Estimated by a model fitted to DFT

Compound; Symmetry; Case; Theory; Remark; Result
wurtzite AlN; -; 1NN complex of Sc at a site normally held by Al with the Cl_i defect; surrogate HSE06; shallow levels aren't counted; thermodynamic +1/0 level above the valence band 3.03 eV
rhombohedral YOF; -; N atom at an interstitial site in charge state -1; estimated r2SCAN; -; activation energy for migration 1.4 eV
cubic GaAs; -; Si on As's site next to interstitial F; estimated HSE06; shallow levels aren't counted; (0/-2) level measured from the valence band maximum 0.81 eV
3C-SiC; F-43m; complex of Be at a site normally held by Si and Na at an interstitial site at nearest-neighbour separation; ML-HSE06; -; binding energy of the 0 complex 1.1 eV
Si-I; -; extra, interstitial copper atom paired with a silicon interstitial; estimated HSE06; -; binding energy, neutral complex from neutral partners 1.43 eV
wurtzite BeO; -; -2 state of vacancy-assisted Ge on Be sites (with V_Be); ML-HSE06; -; energy barrier for diffusion (excluding formation) 2.24 eV
cubic diamond (C); -; Zn at a site normally held by C next to Co at an interstitial site; surrogate HSE06; -; binding energy at E_F = the conduction band's bottom 1.78 eV
rhombohedral LaAlO3; -; substitutional Be on the Al sublattice next to interstitial H; surrogate HSE06; -; binding energy with pair and constituents neutral 5.45 eV
CdTe; F-43m; N interstitial in charge state -3, zinc-blende; ML-estimated HSE06; -; migration barrier 1.31 eV
baddeleyite (ZrO2); -; Y on the Zr sublattice paired with W at a site normally held by Zr at nearest-neighbour distance; estimated HSE06; -; binding energy for W_Zr(-1) + Y_Zr(-1) → W_Zr–Y_Zr(-2) -0.12 eV
InGaZnO4; P2/m; Fe_Zn substitutional defect with O substituting for Ga as its nearest neighbour, an ordered alloy; surrogate HSE06; -; binding energy (Fermi level at the valence band's top) -0.4 eV
zinc-blende AlAs; -; Sr substituting for Al next to an extra, interstitial Ni atom; estimated HSE06; -; fixed-charge binding energy for Sr_Al(0) + Ni_i(+1) → Sr_Al–Ni_i(+1) 0.87 eV
α-quartz SiO2; -; Li on Si's site next to interstitial F; ML-HSE06; shallow levels aren't counted; E(+2/+1) − E_VBM 0.5 eV
zinc-blende BAs; -; diffusing Br interstitials in the -1 charge state; ML-predicted r2SCAN; -; hopping barrier for long-range diffusion 1.43 eV
ZnSe; F-43m; vacancy-mediated Ti diffusion, zinc-blende, on Zn's site, paired with a vacancy of Zn, charge 0; ML-predicted r2SCAN; -; migration barrier 1.56 eV
bixbyite In2O3; -; one S atom in place of a host O atom immediately neighbouring the P-on-In substitution; ML-HSE06; shallow levels aren't counted; ε(+6/+4) referenced to the valence band edge 0.53 eV